Machine-learning estimates for materials that may not exist (not first-principles results)

CaGa2S4 (P4_1, tetragonal), temperature: 300 | ML-r²SCAN+rVV10 | average lattice thermal conductivity κL at room temperature without isotope scattering (Boltzmann transport equation, r2SCAN): 1.92 W/mK
Mn (I-43m, cubic), isolated Ga solute atom | ML-r2SCAN meta-GGA | solution energy E_sol (elemental solute reference): -0.76 eV